Learned estimates of DFT results for real and hypothetical materials:

When interstitial Ca in Ca8Zn7Te15 (P1) is calculated with ML-HSE06 hybrid DFT (remark: further charges may be stable), the (+1/0) donor level above the valence band is 2.07 eV.
We ran ML-HSE06 hybrid DFT on a S interstitial (S(i)) in cadmium magnesium sulfide Cd3MgS4 (P-43m) (remark: further charges may be stable) and found that its (+1/0) donor level above the valence band is 0.60 eV.
We ran ML-HSE06 hybrid DFT on Mn on Zr's site in CaZrTi2O7 (P-1) (remark: further charges may be stable) and found that its (+1/0) donor level above the valence band is 0.76 eV.
When a Rb vacancy (V(Rb)) in rubidium scandium fluoride RbScF4 (Ima2) is calculated with ML-HSE06 hybrid DFT (remark: further charges may be stable), the (+1/0) donor level above the valence band is 0.67 eV.
We ran ML-r2SCAN+rVV10 with HSE06 band edges on La on the Sr site (La(Sr)) in strontium selenide SrSe (Fm-3m) (remark: further charges may be stable) and found that its (+1/0) donor level above the valence band is 3.00 eV.
We ran ML-r2SCAN with HSE06 band edges on a Zr-on-Ge antisite defect (Zr(Ge)) in Zn2ZrGeN4 (Pc) (remark: further charges may be stable) and found that its (+1/0) donor level above the valence band is 0.08 eV.
We ran ML-DD-RSH-CAM on N on the O site (N(O)) in Bi3O2S3 (I4/mmm) (remark: further charges may be stable) and found that its (+1/0) donor level above the valence band is 0.01 eV.
We ran ML-r2SCAN with HSE06 band edges on Al on the Be site (Al(Be)) in mercury beryllium selenide HgBeSe2 (I-42d) (remark: further charges may be stable) and found that its (+1/0) donor level above the valence band is 1.90 eV.